Machine-learning estimates, not calculations

Within ML-estimated HSE06, the first-neighbour pair formed by the Al_Ga substitutional defect and a single N interstitial in β-Ga2O3 (remark: shallow levels aren't counted) is found to have a E(0/-1) − E_VBM of 2.82 eV.
Within ML-estimated HSE06, the 1NN complex of substitutional F on the N site with the C_Ga substitutional defect in wurtzite GaN is found to have a binding energy (positive if they attract) (C_Ga(+1) + F_N(0) → C_Ga–F_N(+1)) of 2.09 eV.
Within ML-HSE06, Cd at a site normally held by In in the first coordination shell of an extra O atom between lattice sites in crystalline InGaZnO4, with Ga and Zn ordered in rows (remark: shallow levels aren't counted) is found to have a transition level below conduction band (0/-1) of 1.56 eV.
Within ML-estimated HSE06, Se on interstitial sites, q = 0 in ZnO (wurtzite) is found to have a kinetic barrier to long-range diffusion of 0.92 eV.
Within ML-HSE06, migration of interstitial tantalum in MoS2 [P63/mmc] (bulk 2H, charge +2) is found to have a migration energy of 1.65 eV.
Within estimated HSE06, the nearest-neighbour pair of the V_Ge defect and the Zn-on-Ge substitution in diamond-cubic Ge [Fd-3m] (remark: shallow levels aren't counted) is found to have a depth of the 0/-1 level below the CBM of 0.69 eV.
Within ML-predicted HSE06, interstitial Ru diffusion in Si [Fd-3m] (diamond-cubic, charge +1) is found to have an activation energy for migration of 1.02 eV.
Within ML-predicted HSE06, sodium on the zirconium site paired with a Sn_Zr substitution in monoclinic ZrO2 is found to have a binding energy for E_F pinned at mid-gap of 0.2 eV.
Within ML-estimated HSE06, the nearest-neighbour configuration of one N atom in an interstitial position and C at a site normally held by O in theta-Al2O3 is found to have an energy lowering upon pairing, C_O(+4) + N_i(+1) → C_O–N_i(+5) of 1.14 eV.
The nearest-neighbour pair of the Zn_Al substitutional defect and the N_i defect in wurtzite AlN [P63mc] was studied in estimated HSE06 (remark: shallow levels aren't counted), where its 0/-1 charge-state transition energy above the VBM equals 2.98 eV.
Re at a Hf site paired with Sr in place of one Hf atom in monoclinic HfO2 [P21/c] was studied in surrogate HSE06 (remark: shallow levels aren't counted), where its transition level below conduction band (-3/-4) equals 0.09 eV.
Within ML-predicted HSE06, migration of interstitial Mn in GeO2 [P3121] (α-quartz, charge +1) is found to have a migration barrier of 0.28 eV.